# Machine-learning estimates for materials that may not exist

ML-r2SCAN+rVV10 gives Nb(110) on a Zr-terminated SrZrO₃(101) substrate an interfacial spacing d of 1.80 angstrom.

ML-DFT-r2SCAN gives BaAg4In2 [I4/mcm] an elastic stiffness C66 of 18.7 GPa.

ML-DFT-r2SCAN gives LiZnF₃ [P6₃22] a hole effective mass in the ab plane of 4.5 m_0.

ML-r2SCAN+rVV10 shifted to the HSE06 gap predicts that C₈H₆BrI [P1] has a direct absorption onset at α = 10 μm⁻¹ of 3.94 eV.

ML-DFT-r2SCAN predicts that ZrAu3Al7 [R-3c] has a highest plasma frequency ωp in any direction of 3.20 eV.

ML-DFT-r2SCAN predicts that SrZnOSe [C2/c] has an elastic stiffness C66 of 26.8 GPa.

ML-r2SCAN+U predicts that Ca3Zr2MoO9 [C2/m] has a net magnetization of 0.001 Bohr magnetons per atom.

ML-r2SCAN + spin-orbit coupling predicts that Bi₂AlSe₂BrCl₄ [C2/c] has a magnitude of the valence-band spin splitting of 0.00 meV.

ML-DFT-r2SCAN gives Bi₁₀Si₂O₁₉ [Pm] a Fröhlich polaron constant α of conduction electrons of 3.10.

ML-DFT-r2SCAN gives Sr₂ZrTiN₄ [P4mm] a Debye temperature ΘD based on the mean phonon frequency ⟨ω⟩ of 626 K.

ML-DFT-r2SCAN gives AuGe [P6₃/mmc] a plasmonic figure of merit −ε′/ε″ at 633 nm of 0.96.

ML-DFT-r2SCAN gives MoCr₂Rh₅ [I4/mmm] an ε″ (interband, 2 eV) of 39.5.

ML-r2SCAN+rVV10 gives CsLiGaF₅ [P3m1] a Debye temperature of 270 K.

ML-r2SCAN+rVV10 gives ZnCu₂Si₂S₆ [P2₁] an electron effective mass mn* (density of states) of 0.53 m_0.

ML-GW (G0W0 from r2SCAN) predicts that Na2HgGeSe4 [I-42m] has a predicted band gap including spin-orbit coupling of 2.07 eV.

ML-DFT-r2SCAN predicts that Al2Cr2NbC5 [R3m] has a density of 5.20 g/cc.